Crystal & Theory & Remark & Young's modulus E [GPa] \\
\hline
amorphous (Hf$_{0.75}$Zr$_{0.14}$Si$_{0.11}$)O$_2$ & ML-r2SCAN+rVV10 & a learned potential made the glass & 139 \\